Output of a DFT surrogate for real and hypothetical materials (not simulated directly).

- MnNi3 contact to silicon(110), with Sr segregation: ML-r2SCAN interface energy E_int 0.34 J m-2